At the ML-r²SCAN+rVV10 shifted to the HSE06 gap level, Cs2WSe4 (C2/m) shows a birefringence at long wavelengths of 0.056. At the ML-r²SCAN shifted to the HSE06 gap level, rhombohedral Hf2Th3Te5H10 (R3) shows a birefringence at long wavelengths of 0.078. At the ML-r²SCAN shifted to the HSE06 gap level, monoclinic SrSi(AsO4)2 (C2/m) shows a birefringence at long wavelengths of 0.040. According to ML-r²SCAN+rVV10 shifted to the HSE06 gap, Bi3GaSe6 (P-31m) has a birefringence at long wavelengths of 0.226. According to ML-r²SCAN+rVV10 shifted to the HSE06 gap, monoclinic K2BiP2Pb2S10 (P21) has a birefringence at long wavelengths of 0.092. According to ML-r²SCAN shifted to the HSE06 gap, triclinic Na2MgScF7 (P-1) has a birefringence at long wavelengths of 0.0097. According to ML-r²SCAN+U shifted to the HSE06 gap, HfNi2GeO6 (R3) has a birefringence at long wavelengths of 0.0156. According to ML-r²SCAN shifted to the HSE06 gap, orthorhombic Y4O4Te3 (Amm2) has a birefringence at long wavelengths of 2.07. According to ML-r²SCAN shifted to the HSE06 gap, rhombohedral Ag3InH6 (R-3c) has a birefringence at long wavelengths of 0.065. At the ML-r²SCAN shifted to the HSE06 gap level, rhombohedral Nb3Sb(AsO4)6 (R3) shows a birefringence at long wavelengths of 0.0171. At the ML-r²SCAN shifted to the HSE06 gap level, orthorhombic RbSrRhF6 (Imma) shows a birefringence at long wavelengths of 0.070. At the ML-r²SCAN+rVV10 shifted to the HSE06 gap level, Rb5OICl2 (Immm) shows a birefringence at long wavelengths of 0.0183. At the ML-r²SCAN+U+rVV10 shifted to the HSE06 gap level, monoclinic LaIn2Br8 (Cm) shows a birefringence at long wavelengths of 0.125. At the ML-r²SCAN shifted to the HSE06 gap level, hexagonal tungsten bronze-type AlF3 shows a birefringence at long wavelengths of 0.0027. According to ML-r²SCAN+rVV10 shifted to the HSE06 gap, triclinic C12H21CuP2Si (P-1) has a birefringence at long wavelengths of 0.127. According to ML-r²SCAN shifted to the HSE06 gap, orthorhombic MnGaON (Pca21) has a birefringence at long wavelengths of 0.065.